Crystal	Symmetry	Method	Predicted VBM–CBM gap [eV]
K₃La₂O₄	P3̄m1	ML-HSE06	0.00
CuMnO2	R-3m	ML-HSE06	1.68
BaCaF5	P42/mnm	ML-HSE06	0.69
CaMg₃Te₄	I4̄2m	ML-HSEsol	3.26
Cu4Ni3Al5O16	C2/m	ML-HSE06	0.78
BeGaSiBP₄	I4̄	ML-HSE06	1.70
LiY₂CuSe₄	Pmc2₁	ML-HSEsol	2.16
Tl₃SbBr₆	P622	ML-HSE06	2.58
LiCaVTe₄	P2₁	ML-HSE06	0.84
Sc₅GaS₄	R3̄	ML-HSE06	0.00
CaMgIn2SiP6	I-42m	ML-HSE06	1.44
AlSiO₃	C2/m	ML-HSE06	6.29
C14H19N	R3	ML-DD-r2SCANH with spin-orbit coupling	7.04
K₄Rb₂Mo₃O₆F₁₂	Cm	ML-HSE06	5.11
LiTi₂O₄	Pnma	ML-HSE06	0.68
Rb₂PbMo₂S₇	C2/m	ML-HSE06	2.09